Machine-learning estimates for known or invented materials

ML-r²SCAN run on SrMgGa2 [P63/mmc] finished: plasma frequency = 3.62 eV
ML-r²SCAN run on Eu₄TaTi₂Se₁₀ [I4̄m2] finished: plasma frequency = 0.63 eV
ML-r²SCAN run on Sr₃Mg₃Zr₄Zn₄Co₅ [Amm2] finished: plasma frequency = 1.84 eV
ML-r²SCAN run on Mn₂IrAl [R3̄m] finished: plasma frequency = 3.27 eV
ML-r²SCAN run on W2SnB [P63/mmc] finished: plasma frequency = 5.52 eV
ML-r²SCAN run on CaPt₃Ga₂ [C2/m] finished: plasma frequency = 3.68 eV
ML-r²SCAN run on Ni₃Pt₃Fe₂ [Pmmm] finished: plasma frequency = 5.42 eV
ML-r²SCAN run on Fe₃W₃Ni₂ [Immm] finished: plasma frequency = 3.59 eV